Properties predicted by machine learning for possibly hypothetical materials (not first-principles results)

[ML-r2SCAN+rVV10] amorphous Si76H24 at 2.263 g/cm³ (remark: a learned potential made the glass): E_form = 0.24 eV atom⁻¹
[ML-r2SCAN+rVV10] amorphous Cu50La43Nb7 oxide (remark: a learned potential made the glass): E_form = -2.62 eV atom⁻¹
[ML-r2SCAN+rVV10] amorphous Si22Te23Se55 (remark: a learned potential made the glass): E_form = -0.23 eV atom⁻¹
[ML-r²SCAN] amorphous Y80Co14Ni6 (remark: a learned potential made the glass): E_form = 0.04 eV atom⁻¹
[ML-r2SCAN+rVV10] amorphous Cu56Al29La15 oxide (remark: a learned potential made the glass): E_form = -2.32 eV atom⁻¹
[ML-r2SCAN+rVV10] glassy C85H15 (ρ = 2.462 g/cm³) (remark: a learned potential made the glass): E_form = 0.48 eV atom⁻¹
[ML-r2SCAN+rVV10] glassy (ZrO2)0.45(GeO2)0.42(SiO2)0.13 (remark: a learned potential made the glass): E_form = -2.73 eV atom⁻¹
[ML-r2SCAN+rVV10] amorphous Zr41Hf30La29 oxynitride with 12% N (remark: a learned potential made the glass): E_form = -3.46 eV atom⁻¹
[ML-r²SCAN] non-crystalline Fe69B16P15 (remark: a learned potential made the glass): E_form = -0.08 eV atom⁻¹
[ML-r2SCAN+rVV10] glassy (CaO)0.689(Ta2O5)0.102(TeO2)0.181(Nb2O5)0.028 (remark: a learned potential made the glass): E_form = -2.89 eV atom⁻¹
[ML-r2SCAN+rVV10] glassy Si31B23N46 (at.%, ρ = 2.711 g/cm³) (remark: a learned potential made the glass): E_form = -0.79 eV atom⁻¹
[ML-r2SCAN+rVV10] glassy (ZrO2)0.541(HfO2)0.354(B2O3)0.105 (remark: a learned potential made the glass): E_form = -3.50 eV atom⁻¹
[ML-r2SCAN+rVV10] amorphous Si71Zr17Ni12 oxide (remark: a learned potential made the glass): E_form = -2.98 eV atom⁻¹
[ML-r²SCAN] amorphous Ta68Mo26W6 (remark: a learned potential made the glass): E_form = 0.18 eV atom⁻¹
[ML-r2SCAN+rVV10] glassy (HfO2)0.539(SiO2)0.337(Nb2O5)0.084(Ta2O5)0.039 (remark: a learned potential made the glass): E_form = -3.28 eV atom⁻¹
[ML-r2SCAN+rVV10] amorphous Sb18Cu53S29 (remark: a learned potential made the glass): E_form = -0.02 eV atom⁻¹